None of the values below was calculated or measured; each is a machine-learned estimate of what the named method would yield. Some random noise has been added.

For the segregation energy per atom (most stable interface position minus a position inside the semiconductor) of a substitutional Mg atom sitting between the Li film and the Ge(111) surface (remark: an idealized interface), ML-estimated r²SCAN yields -0.7 eV.
When an extra W atom between lattice sites at the Si(111) face beneath a layer of Pd₂Ge (remark: an idealized interface) is treated with ML-estimated r²SCAN, the segregation energy is -1.8 eV.
Within ML-estimated r²SCAN, the segregation energy (energy change on moving the dopant from inside the semiconductor to its most stable interface site) for a substitutional Te atom at the TaNi₂ (relaxed from COD 1522278)/Si(111) interface (remark: an idealized interface) comes to -2.0 eV.
For reference, the ML-estimated r²SCAN interfacial segregation energy (energy at the preferred interface site, taking the semiconductor interior as zero) for the Sb-on-Si substitution located at the Si(001)/a-Sc₀.₆La₀.₄O₁.₅ boundary (remark: an idealized interface; a learned potential made the glass) is about -0.4 eV.
The ML-estimated r²SCAN functional places the energy of segregation (dopant at the optimal interface site minus dopant in the semiconductor) for a single Li interstitial at the buried interface of Ni₂Ge (Co2Si type)-covered Si(110) (remark: an idealized interface) at about -0.67 eV.
Density functional theory with ML-estimated r²SCAN puts the dopant segregation energy (positive if the dopant prefers the semiconductor interior to every interface site) for one Se atom in place of a host Ge atom in the interfacial region of Ti₂AlC (MAX phase)/Ge(001) (remark: an idealized interface) at about -2.93 eV.
Q: What is the ML-estimated r²SCAN interfacial segregation energy for the Ni_i defect at the junction of Hf₄CuSi₄ and Si(110) (remark: an idealized interface)? A: -2.1 eV.
Entry for one Fe atom in an interstitial position at an interface site in the RhSi/Si(110) stack (remark: an idealized interface): ML-estimated r²SCAN segregation energy (final minus initial energy as the dopant leaves the semiconductor interior for the best interface site) = about -1.7 eV.
Note that the ML-estimated r²SCAN segregation energy (dopant energy at the best interface site minus that inside the semiconductor) for S at a site normally held by Si sitting between the Hf₂Cu film and the Si(110) surface (remark: an idealized interface) is -3.1 eV.
For reference, the ML-estimated r²SCAN bulk-to-interface transfer energy (dopant energy at the best interface site minus that in the semiconductor) for a single Bi atom replacing Ge at the boundary between Ge(111) and a film of Y₃Si₅ (remark: an idealized interface) is -0.8 eV.
If ML-estimated r²SCAN is used for the Mn_i defect where Hf₅Ga₃ meets SiGe(110) (remark: an idealized interface), the resulting bulk-to-interface segregation energy is -3.3 eV.
Our ML-estimated r²SCAN estimate of the segregation energy for the Hf_i defect at the interface of Si(001) with an overlayer of a-Al₀.₆Ti₀.₄O₁.₇ (remark: an idealized interface; a learned potential made the glass) is -2.80 eV.
The predicted segregation energy (energy change on moving the dopant from inside the semiconductor to its most stable interface site) for substitutional Be at an interface site in the Gd (hcp)/SiGe(001) stack (remark: an idealized interface), using ML-estimated r²SCAN, is -1.50 eV.
Density functional theory with ML-estimated r²SCAN puts the interfacial segregation energy (energy at the preferred interface site, taking the semiconductor interior as zero) for Li at an interstitial site sitting between the Y₂C film and the Si(001) surface (remark: an idealized interface) at -0.4 eV.
Our ML-estimated r²SCAN estimate of the segregation energy (negative when the best interface site is more stable than a site inside the semiconductor) for an interstitial Mo atom at the boundary between SiGe(110) and a film of ScIr₂ (remark: an idealized interface) is -1.6 eV.
At the ML-estimated r²SCAN level, the minimum segregation energy (interface minus semiconductor interior, at the most favourable site) for substitutional Mg on the Si site at the buried interface of Er (hcp)-covered SiGe(001) (remark: an idealized interface) is about -2.3 eV.
